Output of a DFT surrogate for known or invented materials (not simulated directly).

Calculations on Ge0.08As0.1Te0.36Se0.46 glass with ML-r²SCAN+rVV10 (remark: a learned potential made the glass) yield a mean bond length of 2.54 Å. Calculations on Ge0.53Zn0.47O1.53 glass with ML-r²SCAN+rVV10 (remark: a learned potential made the glass) yield a mean bond length of 1.88 Å. With ML-r²SCAN+rVV10, we obtain for Sn0.29Ge0.17Sb0.43Te0.11 glass (remark: a learned potential made the glass) a mean bond length of 2.85 Å. With ML-r²SCAN+rVV10, we obtain for Bi0.64W0.36O2.04 glass (remark: a learned potential made the glass) a mean bond length of 2.16 Å. With ML-r²SCAN+rVV10, we obtain for Si0.43Al0.37Sr0.2O1.615 glass (remark: a learned potential made the glass) a mean bond length of 1.97 Å. Calculations on Hf0.34B0.13H0.53 glass (ρ = 1.761 g/cm³) with ML-r²SCAN+rVV10 (remark: a learned potential made the glass) yield a mean bond length of 2.21 Å. Calculations on amorphous Al70Sc30 oxide with ML-r²SCAN+rVV10 (remark: a learned potential made the glass) yield a mean bond length of 1.91 Å. With ML-r²SCAN, we obtain for amorphous Fe50W30B20 (remark: a learned potential made the glass) a mean bond length of 2.56 Å. Calculations on amorphous C85H15 at 1.898 g/cm³ with ML-r²SCAN+rVV10 (remark: a learned potential made the glass) yield a mean bond length of 1.45 Å. Calculations on amorphous Ge58In16Se26 with ML-r²SCAN+rVV10 (remark: a learned potential made the glass) yield a mean bond length of 2.56 Å. With ML-r²SCAN, we obtain for amorphous Cu82Si18 (remark: a learned potential made the glass) a mean bond length of 2.54 Å. Calculations on PYOxNy glass (P:Y = 65:35, O:N = 95:5) with ML-r²SCAN+rVV10 (remark: a learned potential made the glass) yield a mean bond length of 1.92 Å. With ML-r²SCAN, we obtain for non-crystalline Fe0.8B0.14P0.06 (remark: a learned potential made the glass) a mean bond length of 2.50 Å. Calculations on non-crystalline Fe0.6Ta0.32B0.08 with ML-r²SCAN (remark: a learned potential made the glass) yield a mean bond length of 2.67 Å. Calculations on non-crystalline Co0.54Nb0.21B0.12P0.13 with ML-r²SCAN (remark: a learned potential made the glass) yield a mean bond length of 2.53 Å. With ML-r²SCAN+rVV10, we obtain for In0.87Sn0.1Hf0.03O1.565 glass (remark: a learned potential made the glass) a mean bond length of 2.15 Å. Calculations on Si0.71Zr0.18P0.11O2.055 glass with ML-r²SCAN+rVV10 (remark: a learned potential made the glass) yield a mean bond length of 1.70 Å. With ML-r²SCAN+rVV10, we obtain for Mg0.62In0.14Sn0.12Ge0.12O1.31 glass (remark: a learned potential made the glass) a mean bond length of 2.03 Å. With ML-r²SCAN, we obtain for Fe0.55Si0.27Te0.18 glass (remark: a learned potential made the glass) a mean bond length of 2.60 Å. Calculations on Bi0.86Sc0.14O1.5 glass with ML-r²SCAN+rVV10 (remark: a learned potential made the glass) yield a mean bond length of 2.24 Å. With ML-r²SCAN+rVV10, we obtain for amorphous Pd35Te35Ge21Bi9 oxide (remark: a learned potential made the glass) a mean bond length of 2.01 Å. Calculations on glassy B0.63Si0.37O1.69 with ML-r²SCAN+rVV10 (remark: a learned potential made the glass) yield a mean bond length of 1.48 Å. With ML-r²SCAN, we obtain for amorphous La51B25W24 (remark: a learned potential made the glass) a mean bond length of 3.20 Å. With ML-r²SCAN+rVV10, we obtain for Si0.69Li0.31O1.535 glass (remark: a learned potential made the glass) a mean bond length of 1.73 Å.